Calculated results with some random noise added

Compound	Space group	System	Functional	Fixed-charge binding energy for N_O(-1) + Ti_Hf(-2) + 2 e⁻ → N_O–Ti_Hf(-5) [eV]
o-HfO2	Pca21	N on O's site next to Ti on Hf's site	approximate HSE06	-0.08